Predictions of a model fitted to DFT (not simulated directly)

ZnCdSi2P4 (space group R-3m) | ML-GW (G₀W₀@r2SCAN) | estimated E_g^SOC 1.35 eV